formula	symmetry	functional	remark	result
amorphous SiO2/HfO2 with a mixed-oxide dipole layer (50% Tm, 50% Gd)	-	ML-DFT (r2SCAN)	a learned potential made the glass; this method failed a lab check; the HfO2 is largely crystalline	threshold shift -0.346 V
TaSi2/c-BN(110) stack	-	ML-r2SCAN with HSE06 band edges	this method failed a lab check	electron barrier 2.86 eV
Im-3m W(100) on an Ibam SiSe2(110) substrate	-	ML-r2SCAN+rVV10 with HSE06 band edges	this method failed a lab check	electron barrier 0.99 eV
Ba4Sn4Ge4Ir3Rh3Au2	Pmm2	ML-DFT (r2SCAN)	-	bulk modulus 74 GPa